Approximate values from a learned model for real and hypothetical materials (not calculations):

We ran ML-r²SCAN on a neutral germanium monovacancy in Mg<sub>2</sub>Ge<sub>3</sub>Ga (R-3m) and found that its total magnetic moment change ΔM upon vacancy formation is -0.003 μ_B. When a neutral sulfur monovacancy in Ag<sub>2</sub>HgGeTeS<sub>3</sub> (Pc) is calculated with ML-r2SCAN+rVV10, the total magnetic moment change ΔM upon vacancy formation is 0.001 μ_B.